Surrogate-model predictions

ML-HSE06 run on monoclinic HfO2, Te at an O site beside Sr replacing a Hf atom finished: charge-conserving binding energy for Sr_Hf(-2) + Te_O(+4) → Sr_Hf–Te_O(+2) = 3.08 eV
ML-estimated HSE06 run on wurtzite GaN, Lu on Ga's site next to P on N's site finished: binding energy evaluated at mid-gap = -0.41 eV
ML-HSE06 run on silicon, Na_i interstitial beside zinc at a silicon site finished: association energy for Zn_Si(-2) + Na_i(+1) → Zn_Si–Na_i(-1) = 1.12 eV
estimated HSE06 run on bulk 2H-MoS2, Si substituting for S and the F_S substitutional defect on neighbouring sites finished: neutral-state association energy = 0.56 eV
surrogate HSE06 run on α-Ge, substitutional Sb on the Ge site with B substituting for Ge as its nearest neighbour finished: binding energy at E_F = the valence band's top = 0.34 eV
ML-estimated HSE06 run on hexagonal La2O3, Zr on the La sublattice paired with Zn at a site normally held by La at nearest-neighbour distance finished: binding energy (positive if they attract) (between neutral defects) = 4.36 eV
estimated HSE06 run on α-quartz SiO2, C on O's site next to O on Si's site finished: binding energy with the Fermi level at mid-gap = 4.8 eV
ML-HSE06 run on wurtzite ZnO, Si_Zn-N_i complex finished: pair binding energy (Si_Zn(+2) + N_i(0) → Si_Zn–N_i(+2)) = 0.38 eV